Surrogate-model predictions for real and hypothetical materials (not calculations).

Mn3AgN [Pm-3m] was studied in ML-r²SCAN, where its interband ε2 (1.25 eV) equals 16.0.
Au3InSb2 [Cmcm] was studied in ML-r²SCAN, where its lowest plasmon equals 11.1 eV.